## tetragonal Ba₂CaCu₃Ni₅As₂ [#123]
ML-DFT-r2SCAN results
bulk modulus (K): 64 GPa

## orthorhombic Hf₄V₂PC₂S₃ [#25]
ML-DFT-r2SCAN results
bulk modulus (K): 160 GPa

## Ba3CaPr2Mg6O13 [Cm]
ML-DFT-r2SCAN results
bulk modulus (K): 104 GPa

## orthorhombic Dy₂Zn₃ [#63]
ML-DFT-r2SCAN results
bulk modulus (K): 67 GPa

## orthorhombic La₃In₄Au₄ [#71]
ML-DFT-r2SCAN results
bulk modulus (K): 76 GPa

## TaAlZn4 [I4/mmm]
ML-DFT-r2SCAN results
bulk modulus (K): 126 GPa

## monoclinic Ge₄H₆CuN₈ [#8]
ML-r2SCAN+rVV10 results
bulk modulus (K): 51 GPa

## monoclinic Sr₁₅Te₃As₄P₂O₃ [#11]
ML-r2SCAN+rVV10 results
bulk modulus (K): 44 GPa